formula & symmetry & functional & result \\
\hline
Mo$_2$TeSeIn$_2$ & P3m1 & ML-r2SCAN+rVV10 & free-carrier plasma frequency 2.32 eV \\
SrCa$_{16}$Al$_4$Ag$_4$Bi$_4$ & R3c & ML-DFT-r2SCAN & free-carrier plasma frequency 1.14 eV \\
NbCo$_2$Te$_2$Ir$_2$ & C2/m & ML-DFT-r2SCAN & free-carrier plasma frequency 2.35 eV \\
NbRuSi & Ima2 & ML-DFT-r2SCAN & free-carrier plasma frequency 2.07 eV \\
Ca$_6$Pt$_2$Ag & R3 & ML-DFT-r2SCAN & free-carrier plasma frequency 2.51 eV \\
Sc6Sn2P & P-62m & ML-DFT-r2SCAN & free-carrier plasma frequency 2.05 eV \\
CsSc$_2$Zr$_4$Si$_3$N$_6$ & C2/m & ML-r2SCAN, from the Fermi surface & average plasma frequency 3.20 eV \\
Hf9Mg2Zr9In4 & I4/mmm & ML-DFT-r2SCAN & free-carrier plasma frequency 2.67 eV \\
Al$_4$CoPt$_{10}$W$_2$Au & C2/m & ML-DFT-r2SCAN & free-carrier plasma frequency 3.09 eV \\
Co$_4$RhAl$_5$ & P4/mmm & ML-DFT-r2SCAN & free-carrier plasma frequency 3.76 eV \\
Mo$_3$Cu$_8$Sn & P-3m1 & ML-DFT-r2SCAN & free-carrier plasma frequency 3.63 eV \\
Mg$_4$GaSn$_2$ & R-3m & ML-DFT-r2SCAN & free-carrier plasma frequency 5.02 eV \\
Pr$_4$AlSi$_3$ & Pmm2 & ML-DFT-r2SCAN & free-carrier plasma frequency 2.83 eV \\
Y$_2$Cu$_8$Ni$_4$GeTe$_2$P$_7$ & P-1 & ML-DFT-r2SCAN & free-carrier plasma frequency 2.70 eV \\
Ba2ZnCu3O6 & P4/mmm & ML-r2SCAN+U & free-carrier plasma frequency 1.66 eV \\
YNiCu6 & Pmm2 & ML-DFT-r2SCAN & free-carrier plasma frequency 4.54 eV \\
Ga9Sn3Ir3Pd & I212121 & ML-DFT-r2SCAN & free-carrier plasma frequency 3.29 eV \\
Nb2VSe4 & C2/m & ML-DFT-r2SCAN & free-carrier plasma frequency 1.47 eV \\
CaPdIn$_4$ & Cmcm & ML-DFT-r2SCAN & free-carrier plasma frequency 5.14 eV \\
La$_2$Co$_{12}$Si$_7$ & P-6 & ML-DFT-r2SCAN & free-carrier plasma frequency 1.59 eV \\
Nb$_2$Co$_6$Ag$_2$Ge$_6$Pd$_{15}$ & P4/nmm & ML-r2SCAN, from the Fermi surface & average plasma frequency 2.87 eV \\
Al9Fe9Ru & P3m1 & ML-DFT-r2SCAN & free-carrier plasma frequency 2.31 eV \\
Y$_2$IrGe$_2$ & C2/m & ML-DFT-r2SCAN & free-carrier plasma frequency 2.70 eV \\
Ni$_6$Ge$_2$P & P-62m & ML-DFT-r2SCAN & free-carrier plasma frequency 3.90 eV \\
double perovskite ReCoBa$_{2}$O$_{6}$ & - & ML-DFT-r2SCAN & free-carrier plasma frequency 1.35 eV \\
Ta$_3$V$_3$MoS$_{12}$ & I4/mmm & ML-DFT-r2SCAN & free-carrier plasma frequency 0.94 eV \\
Ni3S4 & P63/m & ML-r2SCAN, from the Fermi surface & average plasma frequency 2.37 eV \\
Y$_{24}$V$_9$In$_4$Au$_3$ & I4mm & ML-r2SCAN, from the Fermi surface & average plasma frequency 1.22 eV \\
Cu$_7$In$_8$GeS$_{16}$ & P31m & ML-DFT-r2SCAN & free-carrier plasma frequency 1.52 eV \\
Ba3Ta10Zn2Ga12Rh3 & R3m & ML-DFT-r2SCAN & free-carrier plasma frequency 1.83 eV \\
Y$_{12}$Mg$_3$ZnIn$_3$Cu$_9$ & Cmcm & ML-DFT-r2SCAN & free-carrier plasma frequency 2.31 eV \\
Mg$_5$Ag$_2$Zn & I4/mcm & ML-DFT-r2SCAN & free-carrier plasma frequency 5.89 eV \\